Predictions of a model fitted to DFT for possibly hypothetical materials (not simulated directly)

We ran ML-r2SCAN+U on BaMn(PO4)2 in C2/m and found that its predicted dE_g/d ln V is -3.4 eV.
When CsRb3Ge4Te12 in Cc is calculated with ML-r2SCAN+rVV10, the predicted dE_g/d ln V is 1.8 eV.